* AlGaCoC [P6₃/m, No. 176]: ML-DFT (r2SCAN) bulk resistivity at room temperature 26.9 micro-ohm cm
* CoGa₃ [Pm3̄m, No. 221], (310) face: ML-DFT (r2SCAN) E_vac − EF 4.39 eV
* amorphous Ge19Sb14Se61Te6: ML-r2SCAN+rVV10 (remark: a learned potential made the glass) formation energy -0.17 eV per atom
* interface of In₀.₂₅Ga₀.₇₅As₀.₀₆₂₅Sb₀.₉₃₇₅ with InAs₁₋ₓPₓ (x = 0.1875), (001) orientation, at the in-plane lattice constant of GaSb: ML-HSE06 + spin-orbit coupling (remark: this method failed a lab check) Ec(InAs₀.₈₁₂₅P₀.₁₈₇₅) - Ec(In₀.₂₅Ga₀.₇₅As₀.₀₆₂₅Sb₀.₉₃₇₅) -0.63 eV